Sr(111) deposited on ZrSiO4(100) (zircon type) by ML-r2SCAN+rVV10 (remark: this method failed a lab check) → interfacial work of separation 1.03 J/m^2